To the reader: each result here is what a machine-learned model estimates the named functional would give, not a calculation or measurement. Some random noise has been added.

The estimated r2SCAN segregation energy (energy change on moving the dopant from inside the semiconductor to its most stable interface site) for the a-AlLaO3/germanium(001) heterointerface hosting the selenium-on-Ge substitution (remark: an idealized interface; a learned potential made the glass) is -1.7 eV.
Here the E_bind (energy cost of separating the pair) for neutral defects for In_Si–Nbᵢ in zinc blende Si₀.₅Ge₀.₅ (chemically ordered alloy) is given by estimated HSE06 as about 1.1 eV.
Within the estimated r2SCAN approximation, the interfacial segregation energy (energy at the preferred interface site, taking the semiconductor interior as zero) for Ir2Si (Co2Si type) on silicon(110) with the C_i defect at the interface (remark: an idealized interface) takes the value -3.1 eV.
[estimated r²SCAN+rVV10] The work of separation for tin(100) on yttrium fluoride (001) (β-YF3 structure) with fluorine at 0.62 monolayer coverage between them (remark: this method failed a lab check: a work of adhesion's change between two substrates) is 0.87 J/m².
Evaluating the neutral-pair binding energy (positive when the pair is more stable than its separate neutral parts) for substitutional indium on the Mo site as a nearest neighbour of an adsorbed ruthenium atom in 1L molybdenum disulfide with estimated HSE06 gives about 3.3 eV.
Next is the molybdenum(110)/TaN-terminated ditantalum nitride (10-11) (ε-Fe2N structure) stack with titanium at an areal density of 10.6 nm^-2 between the layers (remark: not checked against measurements), where estimated r2SCAN puts the work of separation after relaxation at about 3.9 J/m².
